Estimates for ideal, clean interfaces

Within ML-r2SCAN+rVV10, the SrMg(100)/YSF(0001) interface (remark: this method failed a lab check: work of separation) is found to have an ideal work of separation (W_sep) of 1.2 J/m2.

Within ML-r2SCAN+rVV10, the HoMg(110)/Mo2N(100) interface is found to have an ideal work of separation (W_sep) of 2.9 J/m2.

the Sr2Ta2O7(010)/SrIn2P2(10-10) interface was studied in ML-r2SCAN+rVV10, where its ideal work of separation (W_sep) equals 0.6 J/m2.

Within ML-r2SCAN+rVV10, Pt(111) on TiB(210) (remark: this method has passed no lab check, and failed one on pairs that react) is found to have a separation work of 5.4 J/m2.

Within ML-r2SCAN+rVV10, the YGe(111)/ZnSnAs2(110) interface (remark: this method failed a lab check: work of separation) is found to have an ideal work of separation (W_sep) of 1.4 J/m2.

Cmcm NiB(010) on Fm-3m Al(110) was studied in ML-r2SCAN+rVV10, where its ideal work of separation (W_sep) equals 2.6 J/m2.

Within ML-r2SCAN+rVV10, the Tl(10-10)/ZrGe(010) interface is found to have an ideal work of separation (W_sep) of 1.4 J/m2.

Within ML-r2SCAN+rVV10, the Ba3TiS5(001)/ZnGa2O4(100) interface is found to have an ideal work of separation (W_sep) of 1.8 J/m2.

the NbC(100)/Co2Si(100) interface was studied in ML-r2SCAN+rVV10, where its ideal work of separation (W_sep) equals 4.3 J/m2.

Within ML-r2SCAN+rVV10, the V2GaC(0001)/ScAlN2(110) [wurtzite (10-10)] interface (remark: this method failed a lab check: work of separation) is found to have an ideal work of separation (W_sep) of 2.8 J/m2.

Pnma PtSi(101) on Pnma IrGe(101) was studied in ML-r2SCAN+rVV10, where its ideal work of separation (W_sep) equals 3.4 J/m2.

the Nb(111)/Mo(111) interface was studied in ML-r2SCAN+rVV10, where its ideal work of separation (W_sep) equals 6.8 J/m2.

Pmmn Cu3Sn(001) on Fm-3m Rh(111) was studied in ML-r2SCAN+rVV10, where its ideal work of separation (W_sep) equals 3.3 J/m2.

the BaNbO3(100)/Sr3SnO(100) interface was studied in ML-r2SCAN+rVV10, where its ideal work of separation (W_sep) equals 1.3 J/m2.

the TiSi2(010) [Cmcm]/Ca2Sn(100) interface was studied in ML-r2SCAN+rVV10 (remark: this method failed a lab check: work of separation), where its ideal work of separation (W_sep) equals 1.4 J/m2.

the CoPt(100)/BaSnO3(100) interface was studied in ML-r2SCAN+rVV10 (remark: this method failed a lab check: work of separation), where its ideal work of separation (W_sep) equals 2.2 J/m2.

the Pd(111)/SiO2(100) [I-42d] interface was studied in ML-r2SCAN+rVV10 (remark: this method failed a lab check: work of separation), where its ideal work of separation (W_sep) equals 1.8 J/m2.

the AcH2(111)/NiAl(111) interface was studied in ML-r2SCAN+rVV10, where its ideal work of separation (W_sep) equals 2.9 J/m2.

Within ML-r2SCAN+rVV10, the TiAl3(101)/Hf2Si(211) interface is found to have an ideal work of separation (W_sep) of 3.4 J/m2.

Within ML-r2SCAN+rVV10, the In(110)/CoPt(001) interface is found to have an ideal work of separation (W_sep) of 2.9 J/m2.

the HfSiS(001)/SiO2(001) [P41212] interface was studied in ML-r2SCAN+rVV10 (remark: this method failed a lab check: work of separation), where its ideal work of separation (W_sep) equals 1.5 J/m2.

Within ML-r2SCAN+rVV10, the MoP(10-11)/Bi2Te2S(0001) interface (remark: this method failed a lab check: work of separation) is found to have an ideal work of separation (W_sep) of 1.1 J/m2.

the Hf3Al3C5(0001)/Sr2Nb5O9(001) interface was studied in ML-r2SCAN+rVV10, where its ideal work of separation (W_sep) equals 2.1 J/m2.

TiAl(101) on baddeleyite-structured ZrO2(001) was studied in ML-r2SCAN+rVV10 (remark: this method failed a lab check: a work of adhesion's change between two substrates), where its separation work equals 2.2 J/m2.

the TiB2(10-12)/LaGa2(0001) interface was studied in ML-r2SCAN+rVV10, where its ideal work of separation (W_sep) equals 2.9 J/m2.

Within ML-r2SCAN+rVV10, the SrMg2Sb2(0001)/Pb2OClF(010) interface is found to have an ideal work of separation (W_sep) of 0.4 J/m2.

Within ML-r2SCAN+rVV10, P21/m ZrSe3(101) on R-3m LaCuO2(01-12) is found to have an ideal work of separation (W_sep) of 0.6 J/m2.

the CaGeN2(001)/La2Sn2O7(100) interface was studied in ML-r2SCAN+rVV10, where its ideal work of separation (W_sep) equals 2.4 J/m2.

NiAl(110) on TiSi-ended Ti5Si3(10−11) (Mn5Si3 structure) was studied in ML-r2SCAN+rVV10 (remark: this method has passed no lab check, and failed one on pairs that react), where its separation work equals 2.8 J/m2.

the PtGe2(110)/SrCuAs(10-10) interface was studied in ML-r2SCAN+rVV10 (remark: this method failed a lab check: work of separation), where its ideal work of separation (W_sep) equals 1.3 J/m2.

Within ML-r2SCAN+rVV10, P4/mmm PdHg(101) on Cmcm TaB(010) is found to have an ideal work of separation (W_sep) of 3.6 J/m2.

Within ML-r2SCAN+rVV10, the Co2MnAl(111)/SrZn2P2(0001) interface (remark: this method failed a lab check: work of separation) is found to have an ideal work of separation (W_sep) of 3 J/m2.